Estimates for ideal, clean interfaces

{"formula": "film of anti-ThCr2Si2-type La2BiO2(101) on trigonal Ho2O2Se(01-11)", "xc": "ML-r²SCAN+rVV10", "remark": "this method failed a lab check: work of separation", "work of separation [J/m²]": 1.31}
{"formula": "film of cubic CoAl(111) on hexagonal V2AlC(0001)", "xc": "ML-r²SCAN+rVV10", "work of separation [J/m²]": 5.23}
{"formula": "MoSi-terminated Mo3Si(001) (A15 type)/Mg(0001) interface", "xc": "ML-r²SCAN+rVV10", "remark": "this method has passed no lab check, and failed one on pairs that react", "work of separation [J/m²]": 2.2}
{"formula": "film of tetragonal Nb4O5(100) on fcc Rh(110)", "xc": "ML-r²SCAN+rVV10", "work of separation [J/m²]": 4.41}
{"formula": "film of cubic LaCd(111) on monoclinic Pt3Si(110)", "xc": "ML-r²SCAN+rVV10", "work of separation [J/m²]": 3.28}
{"formula": "Cmcm CaTi2O4(001) on Immm Li2PdO2(001)", "xc": "ML-r²SCAN+rVV10", "remark": "this method failed a lab check: work of separation", "work of separation [J/m²]": 1.97}
{"formula": "film of hexagonal Ti2AlC(0001) on rhombohedral TlErS2(0001)", "xc": "ML-r²SCAN+rVV10", "remark": "this method failed a lab check: work of separation", "work of separation [J/m²]": 1.39}
{"formula": "film of α-ZnAl2S4(100) on ferroelectric orthorhombic HfO2(100)", "xc": "ML-r²SCAN+rVV10", "work of separation [J/m²]": 1.24}
{"formula": "Fm-3m Ir(111) on I-43m Pd16S7(110)", "xc": "ML-r²SCAN+rVV10", "work of separation [J/m²]": 3.25}
{"formula": "film of cubic Rb2SnCl6(100) on SiO2(100) [I-42d]", "xc": "ML-r²SCAN+rVV10", "work of separation [J/m²]": 1.1}
{"formula": "film of tetragonal Cr5B3(112) on tetragonal TaAs(101)", "xc": "ML-r²SCAN+rVV10", "work of separation [J/m²]": 3.97}
{"formula": "film of orthorhombic BaPd(010) on anti-ThCr2Si2-type Gd2BiO2(101)", "xc": "ML-r²SCAN+rVV10", "work of separation [J/m²]": 1.04}
{"formula": "P63/mmc Zr(10-11) on Fm-3m Au(100)", "xc": "ML-r²SCAN+rVV10", "work of separation [J/m²]": 3.94}
{"formula": "film of rhombohedral PdCoO2(0001) on cubic TiIr3(111)", "xc": "ML-r²SCAN+rVV10", "work of separation [J/m²]": 5.65}
{"formula": "ZrSi(111) (FeB type)/Cu(001) interface", "xc": "ML-r²SCAN+rVV10", "remark": "this method has passed no lab check, and failed one on pairs that react", "work of separation [J/m²]": 2.87}
{"formula": "TiSi2(111) (C49 structure)/K(110) interface", "xc": "ML-r²SCAN+rVV10", "remark": "this method has passed no lab check, and failed one on pairs that react", "work of separation [J/m²]": 1.03}